Surrogate-model predictions

When Cl_{N}–C_{N} in wurtzite AlN (P6_3mc) is calculated with estimated DFT-HSE06 (remark: shallow levels aren't counted), the (-/+) CTL above the VBM is 5.23 eV.
We ran surrogate DFT-HSE06 on interstitial Cr next to interstitial H in alpha-quartz SiO2 (P3221) (remark: shallow levels aren't counted) and found that its (2+/3+) CTL above the VBM is 1.55 eV.